Output of a DFT surrogate for real and hypothetical materials:

amorphous Al₂O₃-CaO-GeO₂-SiO₂ (molar ratio 26.6:49.4:12.7:11.4) was studied in ML-r2SCAN+rVV10 (remark: a learned potential made the glass), where its ΔE_form equals -3.09 eV per atom. amorphous SnO₂-ZnO-MgO (molar ratio 46:40:14) was studied in ML-r2SCAN+rVV10 (remark: a learned potential made the glass), where its ΔE_form equals -1.83 eV per atom. Within ML-r2SCAN+rVV10, amorphous SnO₂-SiO₂-GeO₂-Ga₂O₃ (molar ratio 65.2:15:12.8:7) (remark: a learned potential made the glass) is found to have a ΔE_form of -1.90 eV per atom. Within ML-r2SCAN+rVV10, amorphous Zr₀.₈₉Mg₀.₁₁O₀.₇₆N₀.₇₆ (remark: a learned potential made the glass) is found to have a ΔE_form of -2.56 eV per atom. Within ML-r2SCAN+rVV10, amorphous Si₀.₅₈Al₀.₄₂O₁.₂₈N₀.₃₄ (remark: a learned potential made the glass) is found to have a ΔE_form of -2.59 eV per atom. Within ML-r2SCAN+rVV10, amorphous C₆₅H₃₅ (2.627 g/cc) (remark: a learned potential made the glass) is found to have a ΔE_form of 0.32 eV per atom. Within ML-r2SCAN+rVV10, amorphous As₃₇Ge₃₃Te₃₀ (remark: a learned potential made the glass) is found to have a ΔE_form of 0.09 eV per atom. Within ML-r2SCAN+rVV10, amorphous PbO-Ta₂O₅-MgO (molar ratio 67.8:13:19.2) (remark: a learned potential made the glass) is found to have a ΔE_form of -2.13 eV per atom. amorphous Ge₄₇Te₃₃B₂₀ was studied in ML-r2SCAN+rVV10 (remark: a learned potential made the glass), where its ΔE_form equals 0.12 eV per atom. Within ML-r2SCAN+rVV10, amorphous W39B34Y27 oxide (remark: a learned potential made the glass) is found to have a ΔE_form of -2.72 eV per atom. amorphous Al55Si45 oxynitride with 7% N was studied in ML-r2SCAN+rVV10 (remark: a learned potential made the glass), where its ΔE_form equals -2.91 eV per atom. Within ML-r2SCAN+rVV10, amorphous HfO₂-TiO₂-Al₂O₃ (molar ratio 71.5:24.9:3.6) (remark: a learned potential made the glass) is found to have a ΔE_form of -3.61 eV per atom. Within ML-r2SCAN+rVV10, amorphous Si₅₁Zr₃₅H₁₄ (2.489 g/cc) (remark: a learned potential made the glass) is found to have a ΔE_form of -0.27 eV per atom. Within ML-r2SCAN+rVV10, amorphous Ba71Lu18Te8Si3 oxide (remark: a learned potential made the glass) is found to have a ΔE_form of -3.01 eV per atom. Within ML-r2SCAN+rVV10, amorphous Cr36Al25Zn21Sn18 oxide (remark: a learned potential made the glass) is found to have a ΔE_form of -2.28 eV per atom. Within ML-r2SCAN+rVV10, amorphous C₅₃H₄₇ (2.229 g/cc) (remark: a learned potential made the glass) is found to have a ΔE_form of 0.20 eV per atom.